These calculated values have been blurred a little, so none is exact

When the chlorine-carbon pair (Cl$_{O}$–C$_{Al}$) in alpha-aluminum(III) oxide is calculated with approximate HSE06 (remark: C_Al–Cl_O(-3) has rearranged away from the named sites; C_Al–Cl_O(-4) can rearrange into a lower defect; C_Al–Cl_O(-4) has rearranged away from the named sites; C_Al–Cl_O(-4) may not be converged; C_Al–Cl_O can rearrange into a lower defect), the (3−/4−) defect level below the bottom of the conduction band is 1.54 eV.

We ran approximate HSE06 on Fe on Ga's site next to Zn on Ga's site in beta-Ga2O3 in C2/m and found that its (0/−) defect level below the bottom of the conduction band is 2.89 eV.